formula  symmetry  system  theory  remark  result
C16H16N4OS  P-1  -  ML-GW (G0W0@r2SCAN)  -  estimated minimum direct energy gap 4.4 eV
HfSiTe (hafnium silicon telluride)  P4/nmm  -  ML-r2SCAN  -  vibrational free energy at 100 K 29 meV/atom
Hf4Ga10NiPd  Fm-3m  -  ML-r2SCAN  -  λ × ρ0 25 ×10⁻¹⁶ Ω m²
LaYPdGa  Amm2  -  ML-r2SCAN  -  longitudinal sound velocity 3.8 km s⁻¹
DyTaO4 (dysprosium tantalate)  I4_1/amd  -  ML-r2SCAN  -  electron polaron binding energy Ep 174 meV
Tl4FeTeO6  P-1  for T = 300 K  ML-r2SCAN  -  percentage contribution of four-phonon processes to the scattering of heat-carrying phonons 19
Rb2ZnSn  Cmcm  -  ML-r2SCAN shifted to the HSE06 gap  -  RI at 589 nm (along c) 4.5
Ba2YCu4O8 (Y-124)  Cm  -  ML-r2SCAN  -  ρλ figure of merit along the worst transport axis 516 ×10⁻¹⁶ Ω m²
Nd2Fe2I  P6_3/mmc  -  ML-r2SCAN  4f moments left out  electron spin polarisation at εF -12 %
C14H18P4O2  P-1  -  ML-r2SCAN+rVV10 shifted to the HSE06 gap  -  lowest photon energy with direct absorption coefficient α_dir ≥ 1 μm⁻¹ 4.2 eV
SrZrF6 (strontium hexafluorozirconate)  Cmme  -  ML-r2SCAN  -  electron effective mass along the c axis 12 m₀
BaNi5Zn7  Imm2  -  ML-r2SCAN  -  minimum unscreened plasma energy over polarizations 2.9 eV